Surrogate-model predictions

| formula | functional | remark | work of separation per unit area [J/m2] |
|---|---|---|---|
| cubic YZn(100)/cubic CsCl(100) | ML-predicted r²SCAN+rVV10 | this method failed a lab check: work of separation | 0.71 |
| rhombohedral Y2C(0001)/trigonal Ce2N2Se(01-11) | ML-predicted r²SCAN+rVV10 | this method failed a lab check: work of separation | 2.18 |
| Fdd2 Y3Ge5(011) on Pm-3m BaMoO3(100) | ML-predicted r²SCAN+rVV10 | - | 2.36 |
| rhombohedral MoS2(0001)/tetragonal SrMoO4(101) | ML-predicted r²SCAN+rVV10 | - | 0.33 |